Predictions of a model fitted to DFT for known or invented materials (not simulated directly)

ML-r²SCAN+rVV10 gives the BAs(100)/CuInS₂(103) interface (remark: this method failed a lab check) a W_sep of 1.93 J/m^2.

ML-r²SCAN+rVV10 gives the Ni₃Sn₄(001)/TaP(001) interface (remark: this method failed a lab check) a W_sep of 3.58 J/m^2.

ML-r²SCAN+rVV10 gives the Cr₃C(011)/Ni₃Si(110) interface, coincidence cell 2 (remark: this method failed a lab check) a W_sep of 5.57 J/m^2.

ML-r²SCAN+rVV10 gives the Fe(110)/Bi(0001) interface, coincidence cell 2 (remark: this method failed a lab check) a W_sep of 1.59 J/m^2.